Ga3Li4Na3P5Sr (No. 166) was studied in ML-HSE06 with spin-orbit coupling, where its estimated band gap equals 0.7 eV.

Within ML-HSE06 hybrid DFT, BaTeAs2O8 (P-3m1) is found to have an estimated band gap of 3.2 eV.

Within ML-HSE06 hybrid DFT, cesium rubidium chromium hydride (CsRb2CrH6) (No. 12) is found to have an estimated band gap of 4.5 eV.

Ba4SiN (C2/c) was studied in ML-HSE06 hybrid DFT, where its estimated band gap equals 0.0 eV.

Within ML-HSE06 hybrid DFT, Ba2F18Ge2HgSn (No. 2) is found to have an estimated band gap of 5.7 eV.

aluminum ruthenium arsenide (AlRuAs) (No. 189) was studied in ML-HSE06 hybrid DFT, where its estimated band gap equals 0.0 eV.

In8AgTe14Au7Se2 (P-1) was studied in ML-HSE06 hybrid DFT, where its estimated band gap equals 0.9 eV.

Mn6Ga5Au6 intermetallic (No. 55) was studied in ML-HSE06 hybrid DFT, where its estimated band gap equals 0.0 eV.

Within ML-HSE06 hybrid DFT, CuHf3S2Se5 (No. 62) is found to have an estimated band gap of 0.0 eV.

BaCu4SbTe4 (No. 11) was studied in ML-HSE06 with spin-orbit coupling, where its estimated band gap equals 0.0 eV.

potassium bismuth thallium chloride (K16Bi7TlCl40) (No. 8) was studied in ML-HSEsol, where its estimated band gap equals 3.1 eV.

ZnSiAsP (I212121) was studied in ML-DD-RSH-CAM with spin-orbit coupling, where its estimated band gap equals 1.8 eV.

Within ML-HSE06 hybrid DFT, ordered In0.5Ga0.5Cl2 (No. 52) is found to have an estimated band gap of 4.3 eV.

Within ML-HSE06 hybrid DFT, Ba2O4Sb (No. 139) is found to have an estimated band gap of 0.0 eV.

Within ML-HSE06 hybrid DFT, As6InO24Sb3 (No. 7) is found to have an estimated band gap of 4.0 eV.

SrLaTmO4 (P-1) was studied in ML-HSE06 hybrid DFT (remark: 4f levels left out), where its estimated band gap equals 5.2 eV.

AsCuGeInP3Si (No. 1) was studied in an ML model of an optimally tuned hybrid with spin-orbit coupling, where its estimated band gap equals 1.3 eV.

Ba2CaLa15Se22Y (No. 127) was studied in ML-HSE06 hybrid DFT, where its estimated band gap equals 0.0 eV.

samarium lead fluoride (SmPbF7) (No. 4) was studied in ML-GW (G0W0@r2SCAN) (remark: 4f levels left out), where its estimated band gap equals 6.8 eV.

molybdenum vanadium sulfide (Mo5VS10) (No. 2) was studied in ML-HSE06 hybrid DFT, where its estimated band gap equals 0.3 eV.

Ag5Pd5Se4S8 (Pca21) was studied in ML-HSE06 hybrid DFT, where its estimated band gap equals 0.0 eV.

Within ML-HSE06 hybrid DFT, AgBa3Cu2La6S12 (No. 123) is found to have an estimated band gap of 0.0 eV.

Cs3Ni2O6Sb (No. 12) was studied in ML-HSE06 hybrid DFT, where its estimated band gap equals 3.9 eV.

barium scandium arsenide (BaSc4As5) (No. 139) was studied in ML-HSE06 hybrid DFT, where its estimated band gap equals 0.0 eV.